Estimates for ideal, clean interfaces

## CuZn(110) on ZnWO4(010) (wolframite structure)
ML-estimated r²SCAN+rVV10 results
remark: this method failed a lab check: a work of adhesion's change between two substrates
ideal work of separation (W_sep): 0.67 J/m²